{"compound": "La18Zn15Ni4Sn2Au", "space_group": "Cmmm", "method": "ML-r2SCAN", "Poisson ratio": 0.313}
{"compound": "Zr₂AlInGa₂", "space_group": "P4/mmm, #123", "method": "ML-r2SCAN", "Poisson ratio": 0.253}